Values estimated by a neural network for known or invented materials (not simulated directly).

ML-r2SCAN predicts that Cr3Mo on amorphous HfO2 with 7 O/nm² between them (remark: a learned potential made the glass; this method failed a lab check) has a metal gate effective work function of 4.43 eV.

ML-r2SCAN predicts that Al and Ca on each other's sites in Hf6Ca7Al16 in Fm-3m (charge: 0) has a close anti-site pair energy of 1.60 eV.

ML-r2SCAN predicts that monoclinic MnCoAl$_2$ in P2$_1$/c has a ΔH$_f$ of -0.33 eV/atom.

ML-r2SCAN gives the orthorhombic Mg$_{13}$Ga$_6$P$_{16}$(100) surface in Pna2$_1$ (from the bulk band edges) an E$_{vac}$ − E$_{VBM}$ of 4.69 eV.